Properties predicted by machine learning for known or invented materials:

| Formula | Symmetry | Method | Result |
|---|---|---|---|
| tetragonal NdBi₂O₄Br | P4/mmm | ML-HSE06 | high-frequency dielectric constant 5.18 |
| tetragonal CuGa₂VN₄ | I4̄2m | ML-r²SCAN | high-frequency dielectric constant 10.1 |
| ScGa3O6 | P-1 | ML-HSE06 | high-frequency dielectric constant 3.61 |
| hexagonal AgAlO₃ | P6₃cm | ML-HSE06 | high-frequency dielectric constant 6.70 |
| Ge2Sb2S5 | C2 | ML-r²SCAN and r²SCAN+rVV10 | high-frequency dielectric constant 9.2 |
| Ba3Ra3Sc4P8 | P-1 | ML-r²SCAN | r2SCAN high-frequency relative permittivity 7.58 |
| monoclinic SrGaAsO₅ | C2/c | ML-HSE06 | high-frequency dielectric constant 3.34 |
| monoclinic BaTa₃Al₃Ag₄S₁₅ | C2/m | ML-HSE06 | high-frequency dielectric constant 6.24 |
| rhombohedral Ba₂NCl | R3̄m | ML-r²SCAN | r2SCAN high-frequency relative permittivity 4.78 |
| triclinic Ac₃Pu₂Ta₃O₁₃ | P1 | ML-HSE06, on the structure from r²SCAN+U | high-frequency dielectric constant 5.49 |
| Tb2ZnO4 | C2/m | ML-r²SCAN and HSE06 | high-frequency dielectric constant 3.64 |
| Sc2GeSe4 | R-3m | ML-r²SCAN | high-frequency dielectric constant 10.5 |
| triclinic Cr₂GaIO₈ | P1̄ | ML-r²SCAN | high-frequency dielectric constant 5.99 |
| triclinic C₁₀H₁₂FeN₆O₂PdSe₄ | P1̄ | ML-HSE06 | high-frequency dielectric constant 3.92 |
| trigonal Rb₂Ga₄O₇ | P3̄1m | ML-r²SCAN | r2SCAN high-frequency relative permittivity 3.47 |
| hexagonal UTl₄Te₂O₁₁ | P6₃mc | ML-r²SCAN | high-frequency dielectric constant 4.76 |
| orthorhombic SrTeSe₃ | Pna2₁ | ML-HSE06 | high-frequency dielectric constant 8.7 |
| tetragonal Pb₁₂Ti₁₁TcO₃₅Cl | P4mm | ML-r²SCANh | high-frequency dielectric constant 5.59 |
| tetragonal SmMoO₄ | I4₁22 | ML-HSE06 | high-frequency dielectric constant 4.14 |
| CuHg2AlS4 | I-4 | ML-r²SCAN | r2SCAN high-frequency relative permittivity 8.4 |
| monoclinic BaSn₂O₅ | C2/m | ML-HSE06 | high-frequency dielectric constant 3.71 |
| rhombohedral ordered Cs₂Hf₀.₂₅Zr₀.₇₅F₆ | R3 | ML-HSE06 | high-frequency dielectric constant 2.14 |
| Li2Ba3Mg2Ga8N12 | Cm | ML-r²SCAN | high-frequency dielectric constant 5.81 |
| BaPb2IF5 | P4/nmm | ML-r²SCAN | high-frequency dielectric constant 3.77 |